Estimates, from a fitted model

Columns: ML-estimated static dielectric constant; ML-estimated coefficient of thermal conductivity [W/mK]
K3TaS4O16: 7.7 1.80
Sr5Sb2Ta2O15: 21.9 1.65
NaScP2H2S8: 8.7 1.28
PBiH9Cl3C3O: 6.4 1.11
Na4As3: 13.0 1.13
Tl2Sn2O3: 23.7 1.43
CaGe2(BO4)2: 8.0 3.71
SrZr(GeO3)3: 9.9 2.20
NbAsW3S3O20: 13.8 2.14
Ba2InTa0.94Nb0.06La0.036O6.054: 26.3 3.81
KPCSe: 7.6 1.79
Fe3CoO4: 16.1 4.96
MgBi2O4: 21.5 2.16
Ni0.9Ca0.1O: 12.0 10.1
In5Br6.3Cl0.7: 23.1 0.441
Sr2TiGe2O8: 20.6 1.83
Ba3LaSb3O12: 16.6 1.70
CuTaO2N: 28.2 3.62
CaSnGeO5: 14.6 4.29
Tm2Zr2S2O5: 21.1 3.16
Sr3CuO4: 12.4 3.09
CoBr2O6: 6.0 2.49
SrHf2PbO6: 53 2.08
Ba2Ga2O5: 13.2 2.66